At the ML-r²SCAN+rVV10 with HSE06 band edges level, Fd-3m PrMg2(110) on Fm-3m CaO(100) (remark: this method failed a lab check; 4f levels left out) shows a φBn of 1.16 eV.